# A fitted model's guesses for known or invented materials

ML-r²SCAN+rVV10 run on NaAuS (No. 147) finished: bulk modulus = 26.8 GPa